Approximate values from a learned model for real and hypothetical materials.

UTlBr4 (R-3m)
functional: ML-DFT-HSE06
predicted band gap: 2.29 eV

InAs/Al0.375Ga0.625Sb on In0.125Al0.875Sb(001)
functional: ML-HSE06 + spin-orbit coupling
remark: this method failed a lab check
electron barrier from the first layer into the second: 1.14 eV

LaAl0.25Sc0.75O3/Ba0.5Pb0.5Zr0.75Ti0.25O3 on LaScO3(001)
functional: an ML model of a dielectric-dependent hybrid + spin-orbit coupling
remark: this method failed a lab check
electron barrier from the first layer into the second: -2.07 eV

trigonal CsIClOF9 (#147)
functional: ML-DFT-HSE06
predicted band gap: 5.12 eV

non-crystalline Si–Nb–O (22.6 at.% Si, 9.2 at.% Nb and 68.2 at.% O)
functional: ML-r2SCAN+rVV10
remark: a learned potential made the glass
Young's modulus: 59 GPa

Mn4Sn3GeN12 (R-3), (0001) surface
functional: ML-RPBE
adsorption energy of C by RPBE: 3.12 eV

tetragonal Ti3ZnLa2O10 (#119)
functional: ML-DFT-r2SCAN
shear modulus: 68 GPa

Pd2B on top of InGaP2(110)
functional: ML-DFT-r2SCAN
interface energy: 0.41 J/m²

a-GaSrAs (atomic ratio Ga:Sr:As = 44:30:26)
functional: ML-r2SCAN+rVV10
remark: a learned potential made the glass
density: 4.77 g/cm³

amorphous Ti47Ta38La15 oxide
functional: ML-r2SCAN+rVV10
remark: a learned potential made the glass
Young's modulus: 100 GPa

orthorhombic MgLiK2P2 (#72)
functional: ML-DFT-r2SCAN
predicted band gap: 0.00 eV

amorphous Ta85Zr15 oxide
functional: ML-r2SCAN+rVV10
remark: a learned potential made the glass
density: 7.30 g/cm³

monoclinic Bi3Tc2Ti4Sb3O24 (#12), pair of Bi_Sb and Sb_Bi antisite defects, charge: 0
functional: ML-DFT-r2SCAN
energy to exchange two nearby atoms: 0.95 eV

NbNiTe5 bilayer
functional: ML-r2SCAN+rVV10
remark: this method failed a lab check
work of separation: 0.351 J/m²

LuPd(111) (Pm-3m) contact to CaZn2P2(0001) (P-3m1)
functional: ML-r2SCAN+rVV10 with HSE06 band edges
remark: this method failed a lab check
electron barrier: 0.82 eV

tetragonal Co6Ta2C (1 0 0) (#139)
functional: ML-DFT-r2SCAN
work function: 4.65 eV

cubic Ca4SiTe2 (1 0 0) (#225), from the bulk band edges
functional: ML-DFT-HSE06
ionization energy: 3.85 eV

PtCoO2 on Cd2SeTe(001)
functional: ML-r2SCAN with HSE06 band edges
remark: this method failed a lab check
electron barrier: 0.35 eV

RbSrBO3 (P63/mmc)
functional: ML-DFT-HSE06
electronic permittivity: 2.59

cubic Cu4ZrMg (#216)
functional: ML-DFT-r2SCAN
energy of formation: -0.15 eV/atom

orthorhombic Sr2Ge (distrontium germanide) (#62), at 300 K
functional: ML-DFT-r2SCAN
isotopically pure lattice thermal conductivity: 1.18 W/(m K)

orthorhombic CuSr2GeSi2 (#69)
functional: ML-DFT-r2SCAN
phonon-limited resistivity at 300 K: 54 μΩ cm

Ba2HfS4(001) (I4/mmm) grown on NaCl(100) (Fm-3m)
functional: ML-r2SCAN+rVV10 with HSE06 band edges
valence offset (film less substrate): 2.66 eV

WO3(−101)–Pd(001) interface
functional: ML-r2SCAN+rVV10
remark: this method failed a lab check
work of separation: 0.67 J/m²